According to ML-r²SCAN, KYb3F10 [Fm-3m, cubic] has a total infrared intensity of 3576 km/mol.

According to ML-r²SCAN, BaLaCuS3 [Pnma, orthorhombic] has a total infrared intensity of 2326 km/mol.

At the ML-r2SCAN+rVV10 and r2SCAN level, K2LiGaSb2 [Ibam] shows a total infrared intensity of 1094 km/mol.

At the ML-r2SCAN+rVV10 and r2SCAN level, Hg6SeBr4O3 [I4/mmm, tetragonal] shows a total infrared intensity of 3754 km/mol.

According to ML-r²SCAN, Ca2InSbO6 [P2_1/c, monoclinic] has a total infrared intensity of 7171 km/mol.

At the ML-r²SCAN level, Sr4In6O19 [I23, cubic] shows a total infrared intensity of 13246 km/mol.

At the ML-r²SCAN level, InAl3P4 [P-43m] shows a total infrared intensity of 3801 km/mol.

At the ML-r²SCAN level, Ag3P2Au3S6 [R3c, rhombohedral] shows a total infrared intensity of 2037 km/mol.

According to ML-r²SCAN, SrBi4O7 [C2/c, monoclinic] has a total infrared intensity of 9912 km/mol.

At the ML-r2SCAN+rVV10 and r2SCAN level, BiAuO2 [R-3m, rhombohedral] shows a total infrared intensity of 2728 km/mol.

At the ML-r²SCAN level, Rb15Bi5S20Cl3F [P-1, triclinic] shows a total infrared intensity of 3768 km/mol.

At the ML-r²SCAN level, KAgHfS3 [Cmcm, orthorhombic] shows a total infrared intensity of 2625 km/mol.

According to ML-r²SCAN, MnZnSb2F14 [Pccn, orthorhombic] has a total infrared intensity of 3764 km/mol.

At the ML-r2SCAN+U and HSE06 level, Mg3CrSiMoO9 [P-1, triclinic] shows a total infrared intensity of 14067 km/mol.

According to ML-r2SCAN and HSE06, NaBiP4O12 [P2_1/c, monoclinic] has a total infrared intensity of 14596 km/mol.

At the ML-r2SCAN+rVV10 and r2SCAN level, Ba5Li2GeTe3Se5 [P-1, triclinic] shows a total infrared intensity of 3089 km/mol.